Task: estimate the ML-r²SCAN+U result for cobalt(III) fluoride (No. 15).
Answer: mh 11 m_e

Task: estimate the ML-r²SCAN+U result for a neutral O vacancy in Sr24Nb15SbO64 (R3m) (O-rich).
Answer: E_form 2.9 eV